zircon-structured HfSiO$_4$ (100) with a CoAl (110) overlayer by ML-r2SCAN+rVV10 (remark: this method failed a lab check) -> work of separation 0.99 J/m²
GeO$_2$ (100) (rutile type) with a CuAu (101) overlayer by ML-r2SCAN+rVV10 (remark: this method failed a lab check) -> work of separation 0.56 J/m²
Au(111) on LaScO3(100) (orthorhombic perovskite structure) by ML-r2SCAN+rVV10 (remark: this method failed a lab check) -> work of separation 0.91 J/m²
Co2Si-structured Ni$_2$Si (101) with a Zn (0001) overlayer by ML-r2SCAN+rVV10 (remark: this method failed a lab check) -> work of separation 2.37 J/m²
Os(0001) on SiO2(001) (α-cristobalite structure) by ML-r2SCAN+rVV10 (remark: this method failed a lab check) -> work of separation 2.26 J/m²
TiSi-terminated Mn5Si3-structured Ti$_5$Si$_3$ (0001) with a V (110) overlayer by ML-r2SCAN+rVV10 (remark: this method failed a lab check) -> work of separation 4.45 J/m²
lithium niobate-structured LiTaO$_3$ (10$\bar{1}$0) with a Ca (001) overlayer by ML-r2SCAN+rVV10 (remark: this method failed a lab check) -> work of separation 1.48 J/m²
MnP-structured NiSi (111) with a Ni (111) overlayer by ML-r2SCAN+rVV10 (remark: this method failed a lab check) -> work of separation 3.93 J/m²
fluorite-structured CeO$_2$ (110) with a Cu (111) overlayer by ML-r2SCAN+rVV10 (remark: this method failed a lab check) -> work of separation 1.22 J/m²
Mo-terminated tungsten carbide-structured MoC (0001) with a CoAl (110) overlayer by ML-r2SCAN+rVV10 (remark: this method failed a lab check) -> work of separation 4.58 J/m²
MnP-structured NiGe (011) with a Pt (001) overlayer by ML-r2SCAN+rVV10 (remark: this method failed a lab check) -> work of separation 3.56 J/m²
B-terminated aluminium diboride-structured HfB$_2$ (0001) with a NiAl (110) overlayer by ML-r2SCAN+rVV10 (remark: this method failed a lab check) -> work of separation 4.06 J/m²
MnP-structured NiGe (011) with a Cu$_3$Au (111) overlayer by ML-r2SCAN+rVV10 (remark: this method failed a lab check) -> work of separation 2.34 J/m²
wurtzite-structured BeO (10$\bar{1}$0) with a Pt (001) overlayer by ML-r2SCAN+rVV10 (remark: this method failed a lab check) -> work of separation 0.89 J/m²
andalusite-structured Al$_2$SiO$_5$ (101) with a Cd (0001) overlayer by ML-r2SCAN+rVV10 (remark: this method failed a lab check) -> work of separation 0.44 J/m²
S-terminated 211 MAX-structured Ti$_2$SC (0001) with a Fe (110) overlayer by ML-r2SCAN+rVV10 (remark: this method failed a lab check) -> work of separation 2.89 J/m²
rutile-structured OsO$_2$ (110) with a TiN (001) overlayer by ML-r2SCAN+rVV10 (remark: this method failed a lab check) -> work of separation 2.70 J/m²
fluorite-structured CaF$_2$ (110) with a Mg (0001) overlayer by ML-r2SCAN+rVV10 (remark: this method failed a lab check) -> work of separation 0.44 J/m²
wurtzite-structured BeO (10$\bar{1}$0) with a Ni (001) overlayer by ML-r2SCAN+rVV10 (remark: this method failed a lab check) -> work of separation 1.08 J/m²
scheelite-structured BaWO$_4$ (101) with a Sb (0001) overlayer by ML-r2SCAN+rVV10 (remark: this method failed a lab check) -> work of separation 0.24 J/m²
CoAl(110) on CaTiO3(100) (orthorhombic perovskite structure) by ML-r2SCAN+rVV10 (remark: this method failed a lab check) -> work of separation 1.27 J/m²
ZrO$_2$ (111) (baddeleyite type) with a Zr (0001) overlayer by ML-r2SCAN+rVV10 (remark: this method failed a lab check) -> work of separation 2.34 J/m²
HfO$_2$ (001) (baddeleyite type) with a Tl (0001) overlayer by ML-r2SCAN+rVV10 (remark: this method failed a lab check) -> work of separation 0.54 J/m²
Co2Si-structured Ni$_2$Si (101) with a Sb (0001) overlayer by ML-r2SCAN+rVV10 (remark: this method failed a lab check) -> work of separation 1.44 J/m²
Pb(111) on VC(110) (rock salt structure) by ML-r2SCAN+rVV10 (remark: this method failed a lab check) -> work of separation 2.03 J/m²
Sr-terminated orthorhombic perovskite-structured SrHfO$_3$ (010) with a Bi (0001) overlayer by ML-r2SCAN+rVV10 (remark: this method failed a lab check) -> work of separation 0.36 J/m²
Al$_2$O$_3$ (100) (β-gallia type) with a RuAl (110) overlayer by ML-r2SCAN+rVV10 (remark: this method failed a lab check) -> work of separation 0.65 J/m²
Nb-terminated 211 MAX-structured Nb$_2$AlC (0001) with a Nb (110) overlayer by ML-r2SCAN+rVV10 (remark: this method failed a lab check) -> work of separation 4.96 J/m²
CrB-structured YSi (111) with an Au (111) overlayer by ML-r2SCAN+rVV10 (remark: this method failed a lab check) -> work of separation 2.41 J/m²
Sr-terminated cubic perovskite-structured SrMoO$_3$ (001) with a TiN (001) overlayer by ML-r2SCAN+rVV10 (remark: this method failed a lab check) -> work of separation 0.92 J/m²
Ti-terminated 312 MAX-structured Ti$_3$SiC$_2$ (0001) with a RuAl (110) overlayer by ML-r2SCAN+rVV10 (remark: this method failed a lab check) -> work of separation 4.98 J/m²
anti-rutile-structured Ti$_2$N (110) with a Pb (111) overlayer by ML-r2SCAN+rVV10 (remark: this method failed a lab check) -> work of separation 2.24 J/m²